Learned estimates of DFT results (not simulated directly)

GaAsO₄ (#2) was studied in ML-r2SCAN, where its isotope-pure κ_ph at T = 300 K, averaged over directions (BTE, r2SCAN) equals 6 W/(m K).
Tl3CuO2 (P21/c) (at 300 K) was studied in ML-r2SCAN+U, where its monoisotopic lattice thermal conductivity equals 0.6 W/(m K).
Within ML-r2SCAN+rVV10, Ti₂In₃Ga₃Sn₇O₂₃ (#36) (evaluated at temperature T = 300 K) is found to have a monoisotopic lattice thermal conductivity of 1.9 W/(m K).
Within ML-r2SCAN, MgTiN₂ (#141) (evaluated at temperature T = 300 K) is found to have a monoisotopic lattice thermal conductivity of 10 W/(m K).